Task: estimate the ML-r2SCAN meta-GGA result for Fe2Pd4Ba3 (space group C2/m).
Answer: formation energy -0.30 eV/atom